Output of a DFT surrogate for real and hypothetical materials

Ti2HfLaAc3O12 in P21/c
functional: ML-DFT (r2SCAN)
CBM effective mass: 2.2 m0

InSrKTe3 in Cmcm
functional: ML-r2SCAN+rVV10
CBM effective mass: 0.26 m0